{"compound": "germanium carbide", "space_group": "R3m", "system": "300 K", "method": "ML-r²SCAN", "median free path (heat carriers) [nm]": 579}
{"compound": "Al2GeTe", "space_group": "I-42d", "system": "at 300 K", "method": "ML-r²SCAN", "median free path (heat carriers) [nm]": 268}
{"compound": "RbSmO2", "space_group": "P21/c", "system": "at 300 K", "method": "ML-r²SCAN", "median free path (heat carriers) [nm]": 15.7}
{"compound": "Y₃BiO₆", "space_group": "P1̄", "system": "300 K", "method": "ML-r2SCAN+rVV10", "median free path (heat carriers) [nm]": 36.1}
{"compound": "AgAuAl₂O₄", "space_group": "P6̄m2", "system": "300 K", "method": "ML-r²SCAN", "median free path (heat carriers) [nm]": 45}
{"compound": "ZrTaVO6", "space_group": "P42nm", "system": "at 300 K", "method": "ML-r2SCAN+U", "median free path (heat carriers) [nm]": 29.2}
{"compound": "CsNaLaTaO5", "space_group": "P4/nmm", "system": "at 300 K", "method": "ML-r²SCAN", "median free path (heat carriers) [nm]": 22.7}
{"compound": "Sr₆Y₂Cr₄O₁₅", "space_group": "C2", "system": "300 K", "method": "ML-r²SCAN", "median free path (heat carriers) [nm]": 16.5}
{"compound": "LaLiGeTe₃", "space_group": "P2₁/m", "system": "300 K", "method": "ML-r2SCAN+rVV10", "median free path (heat carriers) [nm]": 13.6}
{"compound": "AlFeSi₂O₇", "space_group": "C2/m", "system": "300 K", "method": "ML-r²SCAN", "median free path (heat carriers) [nm]": 56}
{"compound": "YSnO(GdO₃)", "space_group": "Pnma", "system": "300 K", "method": "ML-r²SCAN", "median free path (heat carriers) [nm]": 43}
{"compound": "Ti₂CrAsO₇", "space_group": "P4̄", "system": "300 K", "method": "ML-r2SCAN+U", "median free path (heat carriers) [nm]": 54}
{"compound": "V₂Fe₃Ge₂", "space_group": "R3m", "system": "300 K", "method": "ML-r²SCAN", "median free path (heat carriers) [nm]": 47}
{"compound": "Sr₉Cd₂Zn₄O₁₄", "space_group": "C2/m", "system": "300 K", "method": "ML-r²SCAN", "median free path (heat carriers) [nm]": 30.2}
{"compound": "Cd₇CoCr₂₂S₄₀", "space_group": "C2", "system": "300 K", "method": "ML-r²SCAN", "median free path (heat carriers) [nm]": 146}
{"compound": "CaLa₂IrO₆", "space_group": "R3", "system": "300 K", "method": "ML-r²SCAN", "median free path (heat carriers) [nm]": 31.4}
{"compound": "Ag₃In(PO₄)₂", "space_group": "C2/m", "system": "300 K", "method": "ML-r²SCAN", "median free path (heat carriers) [nm]": 1.94}
{"compound": "tantalum oxide nitride", "space_group": "P2₁/c", "system": "300 K", "method": "ML-r²SCAN", "median free path (heat carriers) [nm]": 78}
{"compound": "Ni₂GaAsO₆", "space_group": "R3", "system": "300 K", "method": "ML-r2SCAN+U", "median free path (heat carriers) [nm]": 78}
{"compound": "Zr2N2Te", "space_group": "P42/nmc", "system": "at 300 K", "method": "ML-r²SCAN", "median free path (heat carriers) [nm]": 21.1}
{"compound": "BeB₁₀C₄", "space_group": "C2", "system": "300 K", "method": "ML-r²SCAN", "median free path (heat carriers) [nm]": 237}
{"compound": "Ca₅B₄SO₁₄", "space_group": "P4/mnc", "system": "300 K", "method": "ML-r²SCAN", "median free path (heat carriers) [nm]": 3.9}
{"compound": "Zn₂GeS₄", "space_group": "I4̄2m", "system": "300 K", "method": "ML-r²SCAN", "median free path (heat carriers) [nm]": 145}
{"compound": "Ta2AlGaPt2", "space_group": "Pca21", "system": "at 300 K", "method": "ML-r²SCAN", "median free path (heat carriers) [nm]": 115}
{"compound": "SrZn2O3", "space_group": "Immm", "system": "at 300 K", "method": "ML-r²SCAN", "median free path (heat carriers) [nm]": 14.8}
{"compound": "ZnPd(BO₃)₂", "space_group": "R3̄", "system": "300 K", "method": "ML-r²SCAN", "median free path (heat carriers) [nm]": 59}
{"compound": "Sr₂La₂O₅", "space_group": "Pnma", "system": "300 K", "method": "ML-r²SCAN", "median free path (heat carriers) [nm]": 17.9}
{"compound": "lithium scandium oxide", "space_group": "I4₁/amd", "system": "300 K", "method": "ML-r²SCAN", "median free path (heat carriers) [nm]": 31.1}
{"compound": "Cd3(BO3)2", "space_group": "C2/c", "system": "at 300 K", "method": "ML-r²SCAN", "median free path (heat carriers) [nm]": 21.0}
{"compound": "Ba₅Y₄TeO₁₄", "space_group": "P4/mnc", "system": "300 K", "method": "ML-r²SCAN", "median free path (heat carriers) [nm]": 3.7}
{"compound": "ZnCd₇Ag₁₆Sn₈Te₂₄Se₈", "space_group": "Cm", "system": "300 K", "method": "ML-r2SCAN+rVV10", "median free path (heat carriers) [nm]": 33.8}
{"compound": "Y₄SnS₈", "space_group": "Fddd", "system": "300 K", "method": "ML-r2SCAN+rVV10", "median free path (heat carriers) [nm]": 54}